Machine-learning estimates, not calculations

1. cubic CsCl (100) grown on sulvanite-type Cu3TaTe4 (100): ML-estimated r²SCAN+rVV10 work of separation 0.48 J/m²
2. Pnnm CaBr2(010) on Cmce KO(010): ML-estimated r²SCAN+rVV10 work of separation 0.2 J/m²
3. orthorhombic Pd2B (010) grown on tetragonal MgF2 (100): ML-estimated r²SCAN+rVV10 (remark: this method failed a lab check: work of separation) work of separation 0.7 J/m²
4. low-temperature CrI3 (0001) grown on tetragonal PtS (100): ML-estimated r²SCAN+rVV10 work of separation 0.67 J/m²
5. cubic TiNiSn (110) grown on tetragonal Cs2HgO2 (001): ML-estimated r²SCAN+rVV10 work of separation 0.47 J/m²
6. cubic SrZrO3 (100) grown on orthorhombic BiInO3 (110): ML-estimated r²SCAN+rVV10 work of separation 1.53 J/m²
7. cubic ZrO2 (110) grown on tetragonal Sr4P2O (110): ML-estimated r²SCAN+rVV10 work of separation 1.02 J/m²
8. L12-ordered CuAu3 (111) grown on B2 ThTe (111): ML-estimated r²SCAN+rVV10 work of separation 2.98 J/m²